Rough figures, taken from calculations and perturbed at random.

For W on Hf's site in HfO2 (Pca21) (remark: some electrons of W_Hf(-4) may be the host's own), the (3-/4-) charge transition level below the CBM expected from approximate hybrid DFT (HSE06) is 0.85 eV.
Our approximate hybrid DFT (HSE06) estimate of the (+/0) charge transition level below the CBM for platinum at a substitutional site in diamond cubic Si is about 1.30 eV.
The approximate hybrid DFT (HSE06) data give the (+/0) charge transition level below the CBM for nitrogen at a substitutional site in cubic diamond (C) as 1.60 eV.
The approximate hybrid DFT (HSE06) number for the (0/-) charge transition level below the CBM of an oxygen–sulfur defect pair ($\mathrm{O_{N}}$–$\mathrm{S_{N}}$) in wurtzite AlN (P6$_3$mc) (remark: at or just beyond a band edge in HSE06) is about -0.36 eV.
According to approximate hybrid DFT (HSE06), the (+/0) charge transition level below the CBM for a platinum–silicon defect pair ($\mathrm{Pt_{Si}}$–$\mathrm{Si_{i}}$) in diamond cubic Si (Fd-3m) (remark: Pt_Si–Si_i(+1) has rearranged away from the named sites; Pt_Si–Si_i(0) has rearranged away from the named sites) equals about 1.33 eV.
With exchange and correlation described by approximate hybrid DFT (HSE06), the (+/0) charge transition level below the CBM for an oxygen–hydrogen defect pair ($\mathrm{O_{F}}$–$\mathrm{H_{i}}$) in fluorite CaF$_2$ is 6.9 eV.
The value we adopt for the approximate hybrid DFT (HSE06) (4+/2+) charge transition level below the CBM of a nitrogen–titanium defect pair ($\mathrm{N_{O}}$–$\mathrm{Ti_{Ga}}$) in beta-Ga$_2$O$_3$ (C2/m) (remark: N_O–Ti_Ga(+4) may not be converged) is about 3.42 eV.
Approximate hybrid DFT (HSE06) (-/2-) charge transition level below the CBM for an oxygen–fluorine defect pair ($\mathrm{O_{F}}$–$\mathrm{F_{i}}$) in cubic CaF$_2$ (remark: O_F–F_i(-2) is lower with its parts further apart): about 4.6 eV.
Approximate hybrid DFT (HSE06) puts the (+/0) charge transition level below the CBM for an aluminum–aluminum defect pair ($\mathrm{Al_{La}}$–$\mathrm{Al_{La}}$) in hexagonal La$_2$O$_3$ (P-3m1) at about 4.7 eV.
Approximate hybrid DFT (HSE06) | a germanium–oxygen defect pair ($\mathrm{Ge_{Zr}}$–$\mathrm{O_{i}}$) in m-ZrO$_2$ | (0/2-) charge transition level below the CBM | 2.9 eV
For a silicon–titanium defect pair ($\mathrm{Si_{Zr}}$–$\mathrm{Ti_{Zr}}$) in monoclinic ZrO$_2$ (P2$_1$/c), the (+/0) charge transition level below the CBM at the approximate hybrid DFT (HSE06) level of theory is 4.30 eV.
The approximate hybrid DFT (HSE06) (2-/4-) charge transition level below the CBM for a hydrogen–nitrogen defect pair ($\mathrm{H_{i}}$–$\mathrm{N_{i}}$) in monoclinic HfO$_2$ (P2$_1$/c) (remark: H_i–N_i(-2) can rearrange into a lower defect; the host may rearrange around H_i–N_i(-2); the host may rearrange around H_i–N_i(-4); H_i–N_i(-4) may not be converged; H_i–N_i can rearrange into a lower defect) is 0.42 eV.
Approximate hybrid DFT (HSE06) predicts the (2-/3-) charge transition level below the CBM for a vacant nitrogen site in sinoite (Si$_2$N$_2$O) (remark: v_N can rearrange into a lower defect; at or just beyond a band edge in HSE06) to be about 0.15 eV.
With approximate hybrid DFT (HSE06), the (0/2-) charge transition level below the CBM for Si on Hf's site next to interstitial O in HfZrO4 (Pc, an ordered alloy) is about 3.38 eV.
